# Properties predicted by machine learning for real and hypothetical materials

When the (100) surface of ScInSi2As4 [I-4] is calculated with ML-r2SCAN, the surface energy is 0.53 J/m².

When an AgBa electrode on a-ZrO2 is calculated with ML-r2SCAN (remark: a learned potential made the glass), the unrelaxed work of separation is 2.29 J/m².